Estimates for ideal, clean interfaces

With ML-r²SCAN+rVV10, we obtain for tetragonal Ta2Se(001) deposited on tetragonal SnO2(100) (remark: this method failed a lab check: work of separation) a work of interfacial separation of 0.51 J/m^2.

Calculations on hexagonal WC(10-10) deposited on tetragonal PbTiO3(210) with ML-r²SCAN+rVV10 (remark: this method failed a lab check: work of separation) yield a work of interfacial separation of 1.48 J/m^2.